# Properties predicted by machine learning (not simulated directly)

Formula & Symmetry & Case & Functional & Remark & Result \\
\hline
Ge–As–Se glass (2 at.% Ge, 72 at.% As and 26 at.% Se) & - & - & ML-r2SCAN+D3 & a learned potential made the glass & estimated band gap E$_{g}$ excluding band-tail states 1.4 eV \\
(11$\bar{2}$)-oriented Sr$_{3}$N$_{2}$ surface & C2/m & - & ML-DFT (r2SCAN) & - & ionization energy 2.1 eV \\
NaI(100)/MgTe(11$\bar{2}$0) heterostructure & - & - & ML-r2SCAN+rVV10 with HSE06 band edges & - & valence band offset E$_{v}$(NaI) − E$_{v}$(MgTe) -1.0 eV \\
MgAl$_{2}$GeN$_{4}$ & I$\bar{4}$2m & Fe interstitial & an ML model of the study of a defect (r2SCAN, against HSE06's band edges, with one trapped carrier's self-interaction removed) & further charges may be stable & mid-gap defect formation energy in the most favourable chemical-potential limit 5.3 eV \\
YRhZn & Pnma & - & ML-DFT (r2SCAN) & - & bulk modulus B 110 GPa \\
Ho$_{2}$Y$_{3}$Se$_{6}$ & C2/m & - & ML-DFT (r2SCAN) & - & bulk resistivity at room temperature 33 μΩ·cm \\
Ge$_{2}$S$_{3}$ & C2/c & - & ML-HSEsol & - & ΔH$_{f}$ -0.3 eV atom⁻¹ \\
glassy Ta–Cu–Al–P (32 at.% Ta, 23 at.% Cu, 14 at.% Al and 31 at.% P) & - & - & ML-DFT (r2SCAN) & a learned potential made the glass; the modulus is about 15% above a fully relaxed glass's & Young's modulus E 143 GPa \\